Estimates, from a fitted model

For each compound: ML-estimated band gap [eV]; ML-estimated heat of formation [eV/at.]; ML-estimated heat conductivity [W/(m K)]; ML-estimated Debye temperature Θ_D [K]
potassium rhenium tungsten fluoride KRe₀.₀₅W₀.₉₅F₆: 2.18, -2.84, 1.41, 190
KTi1.9Mn0.1S4: 0.55, -1.53, 1.35, 294
palladium carbide PdC₃: 1.79, 0.39, 28.8, 394
HgICl: 3.11, -0.53, 0.433, 100
nickel nitride NiN₃: 2.09, 0.50, 15.2, 488
dysprosium aluminum indium sulfide DyAl₀.₀₃In₂.₉₇S₆: 1.26, -1.14, 1.11, 267
Cl₃CoH₄Si: 4.11, -0.64, 1.86, 228
aluminum gallium antimonide Al₀.₅Ga₀.₅Sb (F4̄3m, No. 216): 1.18, -0.24, 19.4, 281
Hg3Te1.4Se0.6Cl2: 2.39, -0.54, 0.304, 121
In₀.₀₉Ga₀.₉₁As₀.₇P₀.₃: 1.67, -0.43, 7.5, 348
Al₀.₉₉Cd₀.₀₁Sb₀.₉₈Te₀.₀₂: 1.67, -0.25, 20.6, 284
Fe₂P₄Se₁₆Sr₃: 1.60, -0.76, 1.00, 193
InSiAgSe4: 2.17, -0.53, 0.75, 196
cesium sodium bismuth bromide Cs₂NaBiBr₆: 2.63, -1.51, 0.309, 136
Cl₂O₅Si: 4.72, -0.77, 3.97, 272
barium lanthanum terbium oxide BaLa₀.₂₅Tb₁.₇₅O₄: 4.74, -3.59, 1.52, 361
Rb4P21F0.1I0.9: 1.99, -0.32, 1.40, 211
Zn0.14Cd0.86S: 2.54, -0.81, 5.6, 228
I₃Na₂O₁₁V: 2.58, -1.03, 1.01, 269
ZnGe₀.₇Si₀.₃P₂: 1.95, -0.32, 17.4, 433
barium copper iron sulfide BaCu₃FeS₄: 0.96, -0.87, 1.33, 274
Cu₁.₆Na₀.₄ZnSiSe₄: 2.22, -0.61, 1.18, 251
Tl₂Cu₁.₉SnAu₀.₁S₄: 1.43, -0.38, 0.63, 199
yttrium molybdenum nitride YMoN₃: 1.75, -0.99, 7.7, 421